Q: What does ML-r2SCAN+U+rVV10 give for MnFe2Cl8 (C2/m)?
A: The effective mass of holes is 10.0 m0.

Q: What does ML-r2SCAN+U give for CaMgCd2Ag4F12 (Cmce)?
A: The effective mass of holes is 12.4 m0.

Task: estimate the ML-DFT (r2SCAN) result for Sm2Y4SnO11 (Pbam).
Answer: effective mass of holes 2.93 m0

Task: estimate the ML-r2SCAN+U result for IrWSO6 (C2/c).
Answer: effective mass of holes 2.00 m0

Q: What does ML-DFT (r2SCAN) give for Sr2CuMo3PdO15 (C2/m)?
A: The effective mass of holes is 10.7 m0.

Task: estimate the ML-DFT (r2SCAN) result for KLiMo3O10 (Pnma).
Answer: effective mass of holes 5.7 m0

Q: What does ML-r2SCAN+rVV10 give for C12H8TlF6N6As (P-1)?
A: The effective mass of holes is 5.2 m0.

Task: estimate the ML-DFT (r2SCAN) result for Sr3Ca3Pa2Sn3As2O22 (Fmm2).
Answer: effective mass of holes 2.78 m0

Q: What does ML-r2SCAN+rVV10 give for C12H12N2O4 (Cc)?
A: The effective mass of holes is 8.0 m0.

Q: What does ML-r2SCAN+U give for SrNi2F6 (C2/m)?
A: The effective mass of holes is 14.2 m0.

Q: What does ML-DFT (r2SCAN) give for LaZnB5O10 (P21/c)?
A: The effective mass of holes is 10.5 m0.

Task: estimate the ML-r2SCAN+rVV10 result for CaInAsSe (C2/c).
Answer: effective mass of holes 0.42 m0

Q: What does ML-DFT (r2SCAN) give for MgBi2F8 (I4/mmm)?
A: The effective mass of holes is 1.88 m0.

Task: estimate the ML-r2SCAN+U result for Ba3Mg19Co7O32 (Imm2).
Answer: effective mass of holes 10.1 m0

Q: What does ML-r2SCAN+rVV10 give for ordered In0.5Al0.5Cl2 (P2_12_12_1)?
A: The effective mass of holes is 3.5 m0.

Task: estimate the ML-r2SCAN+rVV10 result for CsZrHBr6 (P1).
Answer: effective mass of holes 5.4 m0

Task: estimate the ML-DFT (r2SCAN) result for NdNbIr2Sn2 (Pmn2_1).
Answer: effective mass of holes 1.15 m0

Task: estimate the ML-DFT (r2SCAN) result for Sr3BiSb3P8O32 (R3).
Answer: effective mass of holes 11.0 m0

Task: estimate the ML-r2SCAN+rVV10 result for SrGeBr4 (C2).
Answer: effective mass of holes 1.19 m0

Q: What does ML-DFT (r2SCAN) give for LiLuCr2O8 (I-4m2)?
A: The effective mass of holes is 4.9 m0.

Q: What does ML-DFT (r2SCAN) give for KNaNdTaO5 (P4/nmm)?
A: The effective mass of holes is 1.95 m0.

Task: estimate the ML-r2SCAN+rVV10, averaged at 300 K result for Cu3TaO4 (C2/c).
Answer: average effective mass of holes 4.2 m0

Task: estimate the ML-DFT (r2SCAN) result for Fr2Rb3AtO6 (R-3).
Answer: effective mass of holes 8.5 m0

Task: estimate the ML-r2SCAN+rVV10 result for Ca3NbP3O (Pnma).
Answer: effective mass of holes 1.06 m0